Predictions of a model fitted to DFT for known or invented materials (not first-principles results).

ML-r²SCAN+rVV10, quasi-harmonic to first order run on V2SnBr6 (No. 162) finished: mean linear thermal expansion coefficient at room temperature from r2SCAN = 19.6 ppm/°C
ML-r²SCAN, quasi-harmonic to first order run on TiMnN2 (No. 13) finished: mean linear thermal expansion coefficient at room temperature from r2SCAN = 10.5 ppm/°C
ML-r²SCAN+rVV10, quasi-harmonic to first order run on BiAgSeS (No. 9) finished: mean linear thermal expansion coefficient at room temperature from r2SCAN = 11.9 ppm/°C
ML-r²SCAN, quasi-harmonic to first order run on Rh4TaHf (No. 216) finished: mean linear thermal expansion coefficient at room temperature from r2SCAN = 8.0 ppm/°C
ML-r²SCAN, quasi-harmonic to first order run on Sc4La2C2O (No. 29) finished: mean linear thermal expansion coefficient at room temperature from r2SCAN = 8.2 ppm/°C
ML-r2SCAN run on BaVSe3 (Cmc21) finished: average linear thermal expansivity at room temperature = 18.6 ppm/°C
ML-r²SCAN, quasi-harmonic to first order run on GaTa2Y (No. 162) finished: mean linear thermal expansion coefficient at room temperature from r2SCAN = 8.2 ppm/°C
ML-r²SCAN, quasi-harmonic to first order run on SnNi3Se2S2 (No. 5) finished: mean linear thermal expansion coefficient at room temperature from r2SCAN = 9.2 ppm/°C
ML-r2SCAN run on SnTi3 (No. 63) finished: average linear thermal expansivity at room temperature = 9.9 ppm/°C
ML-r²SCAN, quasi-harmonic to first order run on Sr2Ca6Si3GeO16 (P-1) finished: mean linear thermal expansion coefficient at room temperature from r2SCAN = 11.6 ppm/°C
ML-r2SCAN run on SC (No. 187) finished: average linear thermal expansivity at room temperature = 19.6 ppm/°C
ML-r²SCAN+U run on Th3Zr2Cu5O15 (P1) finished: average linear thermal expansivity at room temperature = 7.8 ppm/°C
ML-r2SCAN run on RhTi3C (No. 63) finished: average linear thermal expansivity at room temperature = 7.5 ppm/°C
ML-r²SCAN, quasi-harmonic to first order run on Li4PCSe (R-3m) finished: mean linear thermal expansion coefficient at room temperature from r2SCAN = 26.1 ppm/°C
ML-r2SCAN run on SnCo2La6 (No. 12) finished: average linear thermal expansivity at room temperature = 10.8 ppm/°C
ML-r2SCAN run on Sc4Zn9In3 (P3221) finished: average linear thermal expansivity at room temperature = 16.8 ppm/°C
ML-r²SCAN+rVV10 run on Au5La3S7 (No. 189) finished: average linear thermal expansivity at room temperature = 8.9 ppm/°C
ML-r²SCAN, quasi-harmonic to first order run on LuCuO2 (R-3m) finished: mean linear thermal expansion coefficient at room temperature from r2SCAN = 2.2 ppm/°C
ML-r2SCAN run on Y3GaSi3Ge2 (P21/m) finished: average linear thermal expansivity at room temperature = 12.9 ppm/°C
ML-r2SCAN run on BeSiSbP (No. 9) finished: average linear thermal expansivity at room temperature = 5.3 ppm/°C
ML-r²SCAN+rVV10 run on Y6Sn2SeS4 (P-1) finished: average linear thermal expansivity at room temperature = 10.8 ppm/°C
ML-r²SCAN, quasi-harmonic to first order run on IrSn3O8 (Immm) finished: mean linear thermal expansion coefficient at room temperature from r2SCAN = 3.8 ppm/°C
ML-r²SCAN, quasi-harmonic to first order run on YZr4Te8 (C2/m) finished: mean linear thermal expansion coefficient at room temperature from r2SCAN = 12.3 ppm/°C
ML-r²SCAN, quasi-harmonic to first order run on MgAuGe (P63mc) finished: mean linear thermal expansion coefficient at room temperature from r2SCAN = 17.6 ppm/°C